Estimated by a model fitted to DFT

1. monoclinic HfO2, defect pair of Te on the O site and Si on the Hf site (TeO–SiHf): estimated HSE06 (remark: shallow levels aren't counted) (6+/8+) CTL below the CBM 5.31 eV